Estimated by a model fitted to DFT

## SiC (silicon carbide) (P63mc), diffusion of interstitial lutetium, 4H, q = +3
ML-r²SCAN results
migration barrier: 2.38 eV

## AlN (aluminum nitride), Mn_Al–N_i pair
ML-HSE results
remark: shallow levels aren't counted
(-/2-) defect level below the bottom of the conduction band: 1.75 eV

## InGaZnO4 (P2/m), Na on Ga's site next to a vacancy of O, an ordered alloy
ML-estimated HSE results
remark: shallow levels aren't counted
(+/0) defect level above the top of the valence band: 0.42 eV

## GaN (gallium nitride), S_N–Vac_N pair
ML-predicted HSE results
remark: shallow levels aren't counted
(2+/+) defect level above the top of the valence band: 2.43 eV

## zincblende boron nitride, Ti_B–F_i pair
surrogate HSE results
remark: shallow levels aren't counted
(+/0) defect level above the top of the valence band: 0.51 eV

## rutile SnO2 (P42/mnm), Ta on Sn's site next to Ta on Sn's site
surrogate HSE results
Eb for (Ta_Sn-Ta_Sn)•• formed from Ta_Sn• + Ta_Sn• (energy cost of separating the pair): -0.21 eV

## beta-gallium oxide, Re_Ga–Ga_i pair
estimated HSE results
remark: shallow levels aren't counted
(3+/+) defect level below the bottom of the conduction band: 0.73 eV

## monoclinic hafnium oxide (P21/c), C_O–K_Hf pair
ML-HSE results
Eb for EF = Ev + Eg/2 (energy cost of separating the pair): 4.03 eV

## Si (silicon), Mg_Si–N_Si pair
estimated HSE results
Eb for n-type limit, EF = Ec (energy cost of separating the pair): 1.73 eV

## GaAs (gallium arsenide), Li_Ga–Cu_i pair
ML-HSE results
Eb for n-type limit, EF = Ec (energy cost of separating the pair): 1.08 eV

## tetragonal strontium titanate (I4/mcm), As_O–H_i pair
ML-predicted HSE results
remark: shallow levels aren't counted
(4+/2+) defect level above the top of the valence band: 1.62 eV

## TaN (tantalum nitride) (P-6m2), vacancy-assisted diffusion of substitutional molybdenum on nitrogen sites, WC-type
estimated r²SCAN results
migration barrier: 4.85 eV

## HfZrO4 (HZO) (Pc), diffusion of interstitial gold, ordered ferroelectric, q = +2
ML-estimated HSE results
migration barrier: 1.74 eV

## SiGe (F-43m), diffusion of interstitial lanthanum, ordered zinc-blende, q = +1
ML-predicted HSE results
migration barrier: 1.86 eV

## wurtzite beryllium oxide, Be_O–Cr_i pair
ML-estimated HSE results
Eb for (Be_O-Cr_i)•••••• formed from Be_O•••• + Cr_i•• (energy cost of separating the pair): -1.91 eV

## c-indium oxide, F_O–Nb_In pair
estimated HSE results
Eb for Fermi level at the host's own trapped hole's level (energy cost of separating the pair): -0.78 eV

## rhombohedral LaAlO3 (R-3c), Mg on Al's site next to Sc on La's site
ML-HSE results
remark: shallow levels aren't counted
(0/-) defect level below the bottom of the conduction band: 4.83 eV

## corundum (alumina), C_Al–S_O pair
ML-predicted HSE results
Eb for (C_Al-S_O)′′′′′ formed from C_Al′′′ + S_O× + 2 e⁻ (energy cost of separating the pair): 3.19 eV

## ZnSe (zinc selenide), Al_Zn–Be_i pair
estimated HSE results
remark: shallow levels aren't counted
(3+/+) defect level above the top of the valence band: 1.52 eV

## quartz (silica) (P3221), Cd_Si–O_i pair
ML-predicted HSE results
Eb for (Cd_Si-O_i)• formed from Cd_Si× + O_i• (energy cost of separating the pair): 2.21 eV

## Ge (germanium), N_i–O_i pair
ML-estimated HSE results
remark: shallow levels aren't counted
(0/-) defect level above the top of the valence band: 0.62 eV

## bixbyite yttrium oxide, N_O–Fe_i pair
surrogate HSE results
Eb for (N_O-Fe_i)••••• formed from N_O•• + Fe_i••• (energy cost of separating the pair): -0.93 eV

## ZrO2 (zirconia) (P42/nmc), diffusion of interstitial tungsten, tetragonal, q = +6
ML-estimated HSE results
migration barrier: 3.04 eV

## 2H-tungsten disulfide (P63/mmc), N_S–Na_W pair
ML-HSE results
remark: shallow levels aren't counted
(-/2-) defect level above the top of the valence band: 0.71 eV